Estimated by a model fitted to DFT

Compound & Theory & Remark & Result \\
\hline
P4/nmm PrOBr(001) on Cmce KO(111) & ML-r²SCAN+rVV10 & - & interface separation energy 0.19 J/m2 \\
Pd$_{3}$Te$_{2}$(010) with a Ti(0001) overlayer & ML-r²SCAN+rVV10 & - & interface separation energy 3.51 J/m2 \\
Cmce CoGe2(201) on I4/mcm Zr2Ni(211) & ML-r²SCAN+rVV10 & - & interface separation energy 3.48 J/m2 \\
Mo$_{3}$Te$_{4}$(01-12) with an Ac(110) overlayer & ML-r²SCAN+rVV10 & - & interface separation energy 1.72 J/m2 \\
YVO$_{4}$(100) with an Al(001) overlayer & ML-r²SCAN+rVV10 & this method failed a lab check: a work of adhesion's change between two substrates & work of interfacial separation per unit area 0.78 J/m2 \\
BaO-terminated BaSnO$_{3}$(001) with a Pt(001) overlayer & ML-r²SCAN+rVV10 & this method failed a lab check: a work of adhesion's change between two substrates & work of interfacial separation per unit area 1.2 J/m2 \\
Gd$_{3}$NbO$_{7}$(111) with a TiB$_{2}$(0001) overlayer & ML-r²SCAN+rVV10 & this method failed a lab check: work of separation & interface separation energy 2.92 J/m2 \\
LaCuOS(102) with a cubic ZnS(100) overlayer & ML-r²SCAN+rVV10 & - & interface separation energy 0.95 J/m2 \\
cubic CsPbBr$_{3}$(110) with a V(100) overlayer & ML-r²SCAN+rVV10 & this method failed a lab check: work of separation & interface separation energy 1.21 J/m2 \\
Ni$_{2}$B(112) with a CuPd(110) overlayer & ML-r²SCAN+rVV10 & this method has passed no lab check, and failed one on pairs that react & work of interfacial separation per unit area 3.85 J/m2 \\
W$_{2}$C(010) with a HfB$_{2}$(0001) overlayer & ML-r²SCAN+rVV10 & - & interface separation energy 5.62 J/m2 \\
F-43m CdTe(110) on Pnma NdScO3(100) & ML-r²SCAN+rVV10 & - & interface separation energy 0.54 J/m2 \\
LiAlSi(110) with a CdSiAs$_{2}$(101) overlayer & ML-r²SCAN+rVV10 & - & interface separation energy 0.88 J/m2 \\
SnSe(010) (Cmcm) with an Y$_{5}$Si$_{3}$(10-10) overlayer & ML-r²SCAN+rVV10 & this method failed a lab check: work of separation & interface separation energy 1.81 J/m2 \\
CaTiO$_{3}$(001) with a Pd$_{3}$S(001) overlayer & ML-r²SCAN+rVV10 & this method failed a lab check: work of separation & interface separation energy 1.09 J/m2 \\
Ti$_{3}$AlC(100) with a PtGe$_{2}$(010) overlayer & ML-r²SCAN+rVV10 & - & interface separation energy 2.87 J/m2 \\
Ba$_{2}$CaWO$_{6}$(112) with a TaSe$_{3}$(001) overlayer & ML-r²SCAN+rVV10 & this method failed a lab check: work of separation & interface separation energy 0.61 J/m2 \\
NbAs$_{2}$(20-1) with a TiAl$_{3}$(001) overlayer & ML-r²SCAN+rVV10 & - & interface separation energy 2.91 J/m2 \\
P-62m SrP(10-10) on Ama2 Sr2SnS4(010) & ML-r²SCAN+rVV10 & - & interface separation energy 0.98 J/m2 \\
Pm-3m RuAl(110) on F-43m GaAs(110) & ML-r²SCAN+rVV10 & this method failed a lab check: work of separation & interface separation energy 2.22 J/m2 \\
Pn-3m SiC2N4(100) on P63/mmc BaNiO3(11-20) & ML-r²SCAN+rVV10 & - & interface separation energy 0.68 J/m2 \\
Ti$_{3}$InN(111) with a MoB$_{2}$(10-14) overlayer & ML-r²SCAN+rVV10 & - & interface separation energy 4.33 J/m2 \\
Nb(110) on MoC(10−11) (tungsten carbide structure) & ML-r²SCAN+rVV10 & this method has passed no lab check, and failed one on pairs that react & work of interfacial separation per unit area 4.73 J/m2 \\
Ti$_{6}$O(10-10) with a LaZn(111) overlayer & ML-r²SCAN+rVV10 & - & interface separation energy 3.1 J/m2 \\
Mo$_{2}$GaC(0001) with a HfMo$_{2}$(111) overlayer & ML-r²SCAN+rVV10 & - & interface separation energy 6.39 J/m2 \\
WN(0001) with a Pt(111) overlayer & ML-r²SCAN+rVV10 & - & interface separation energy 6.97 J/m2 \\
Fddd TiGe2(111) on Cmc21 Si2N2O(110) & ML-r²SCAN+rVV10 & this method failed a lab check: work of separation & interface separation energy 1.42 J/m2 \\
I4/mcm V5Si3(110) on P42/mnm MoO2(100) & ML-r²SCAN+rVV10 & - & interface separation energy 3.46 J/m2 \\
InP(100) with a Cu$_{3}$TaTe$_{4}$(100) overlayer & ML-r²SCAN+rVV10 & - & interface separation energy 0.98 J/m2 \\
I-42m Cu2WS4(001) on I-4 ZnGa2Se4(100) & ML-r²SCAN+rVV10 & - & interface separation energy 0.19 J/m2 \\
P63/mmc NiAs(10-10) on Cmm2 V2MoO8(010) & ML-r²SCAN+rVV10 & this method failed a lab check: work of separation & interface separation energy 0.82 J/m2 \\
PdHg(110) with a Ru(10-10) overlayer & ML-r²SCAN+rVV10 & - & interface separation energy 3.04 J/m2 \\